Learned estimates of DFT results for materials that may not exist:

- Cu5Ba3Pr2 (Ibam): ML-DFT (r2SCAN) electron-phonon resistivity at 300 K 114 μΩ-cm